Calculated results with some random noise added

Formula  Space group  Case  Method  Remark  Result
alpha-alumina  R-3c  nearest-neighbor C_O–Zr_Al pair  approximate HSE  C_O–Zr_Al(-3) has rearranged away from the named sites; the host may rearrange around C_O–Zr_Al(-3)  pair binding energy (positive = bound) for (C_O-Zr_Al)⁻³ formed from C_O⁻² + Zr_Al⁻¹ 0.18 eV
baddeleyite-type hafnium oxide  -  nearest-neighbor Ca_Hf–N_O pair  approximate HSE  -  pair binding energy (positive = bound) for (Ca_Hf-N_O)⁻² formed from Ca_Hf⁻² + N_O⁰ 0.35 eV
IGZO  P2/m  nearest-neighbor N_O–Sn_In pair, compositionally ordered alloy  approximate HSE  -  pair binding energy (positive = bound) for Fermi energy at mid-gap -0.04 eV
4H-silicon carbide  P6_3mc  nearest-neighbor Ga_Si–Ga_Si pair  approximate HSE  -  pair binding energy (positive = bound) for (Ga_Si-Ga_Si)⁻² formed from Ga_Si⁻¹ + Ga_Si⁻¹ -0.54 eV
h-boron nitride  P6_3/mmc  nearest-neighbor O_N–O_N pair  approximate HSE  -  pair binding energy (positive = bound) for (O_N-O_N)⁻¹ formed from O_N⁻¹ + O_N⁰ 2.85 eV
beta-Si3N4  P63/m  C on N's site next to Si on N's site  approximate HSE  the host may rearrange around C_N–Si_N(+4); C_N–Si_N(+4) may not be converged  pair binding energy (positive = bound) for (C_N-Si_N)⁺⁴ formed from C_N⁺¹ + Si_N⁺² + h⁺ 0.95 eV
gallium nitride  -  nearest-neighbor Ca_Ga–Cd_Ga pair  approximate HSE  -  pair binding energy (positive = bound) for (Ca_Ga-Cd_Ga)⁰ formed from Ca_Ga⁰ + Cd_Ga⁰ 0.09 eV
beta-gallium oxide  C2/m  nearest-neighbor C_O–Ge_Ga pair  approximate HSE  -  pair binding energy (positive = bound) for Fermi energy at mid-gap -0.2 eV